Estimates, from a fitted model

Columns: ML-estimated coefficient of thermal conductivity [W/(m K)]; ML-estimated Young modulus [gigapascals]; ML-estimated atomic volume [Å^3]
SnBr4O12 = 1.80 37.1 15.6
Hf$_{0.36}$Ti$_{0.64}$ = 18.1 118 19.4
AlNi2BO5 = 6.6 244 8.9
Te$_{4}$Tl$_{2}$Zn = 0.67 32.5 33
zircon-type O$_{4}$SiTi = 8.1 292 10.0
ZnSiP$_{1.17}$As$_{0.83}$ = 11.1 130 19.9
Nb$_{4}$Te$_{9}$Ti$_{4}$ = 2.52 101 22
BiCl$_{6}$NaRb$_{2}$ (Fm$\bar{3}$m) = 0.52 25.5 31